Estimated by a model fitted to DFT

[ML-estimated r2SCAN+rVV10] Fd-3m ZrMo2(110)/Pna21 CdP2(110) (remark: this method failed a lab check: work of separation): work of interfacial separation = 3.2 J/m^2
[ML-estimated r2SCAN+rVV10] R-3m PtCoO2(01-12)/C2/m SrBi2O4(100) (remark: this method failed a lab check: work of separation): work of interfacial separation = 0.7 J/m^2